| Compound | Space group | Theory | Result |
|---|---|---|---|
| CrThSe$_3$ | #11 | ML-r²SCAN and r²SCAN+rVV10 | electronic permittivity 10.4 |
| Cs$_4$Pa$_3$UO$_{12}$ | #229 | ML-HSE06 | electronic permittivity 4.04 |
| MgAlP$_{12}$SeN$_{21}$ | #11 | ML-r2SCAN | electronic permittivity by r2SCAN 4.29 |
| ZrSn$_3$O$_8$ | #31 | ML-HSE06 | electronic permittivity 4.02 |